Neural-network predictions (not calculations).

With ML-r²SCAN+rVV10, we obtain for Na2TaI6 (space group Fm-3m) an electron effective mass of 1.45 electron masses.

Calculations on MgF5 (space group C2/c) with ML-r²SCAN+U+rVV10 yield an electron effective mass of 5.1 electron masses.

With ML-r²SCAN+U, we obtain for VOF (space group Ama2) an electron effective mass of 4.4 electron masses.

Calculations on Al3Si4Sb3 (space group P2_1) with ML-r²SCAN+rVV10 yield an electron effective mass of 0.44 electron masses.

With ML-r²SCAN+rVV10, we obtain for C14H13NO2 (space group P-1) an electron effective mass of 6.4 electron masses.

With ML-r²SCAN+U, we obtain for B3RhO6 (space group Pc) an electron effective mass of 3.5 electron masses.

With ML-r²SCAN, we obtain for Ta2AgKSi4O14 (space group Pmc2_1) an electron effective mass of 2.40 electron masses.

With ML-r²SCAN, we obtain for PtSrTeO6 (space group P4_2nm) an electron effective mass of 0.75 electron masses.

With ML-r²SCAN, we obtain for PdBaF6 (space group R-3m) an electron effective mass of 2.63 electron masses.

Calculations on Mo9S26 (space group Cm) with ML-r²SCAN+rVV10 yield an electron effective mass of 2.42 electron masses.

With ML-r²SCAN+rVV10, we obtain for C24H20Br2O6 (space group P-1) an electron effective mass of 6.3 electron masses.

Calculations on WCaSrBr7 (space group P2_1/c) with ML-r²SCAN+U yield an electron effective mass of 5.3 electron masses.

Calculations on K4SmY8CuIr4S24 (space group P-1) with ML-r²SCAN+rVV10 yield an electron effective mass of 3.3 electron masses.

Calculations on RbY(SeO3)2 (space group Pnma) with ML-r²SCAN yield an electron effective mass of 2.52 electron masses.

Calculations on C10H10ClNS (space group Amm2) with ML-r²SCAN+rVV10 yield an electron effective mass of 3.9 electron masses.

Calculations on CaCN2 (space group R-3c) with ML-r²SCAN yield an electron effective mass of 0.81 electron masses.